Approximate values from a learned model for known or invented materials.

Q: What does ML-r2SCAN+rVV10 give for triclinic SrScAgTe<sub>3</sub> (strontium scandium silver telluride) [P1, No. 1]?
A: The effective mass of holes in the c direction is 0.5 mₑ.

Q: What does ML-r2SCAN+U give for triclinic SrCoO<sub>2</sub>Br [P-1, No. 2]?
A: The effective mass of holes in the c direction is 5 mₑ.